Estimates for ideal, clean interfaces

{"compound": "HgIn(01-12) (R-3m)/Cs2O(0001) (R-3m)", "method": "estimated r2SCAN+rVV10", "remark": "this method failed a lab check: work of separation", "interfacial work of separation [J/m2]": 0.49}
{"compound": "P-3m1 TiTe2(0001) on Pm-3m LaPd3(110)", "method": "estimated r2SCAN+rVV10", "interfacial work of separation [J/m2]": 1.48}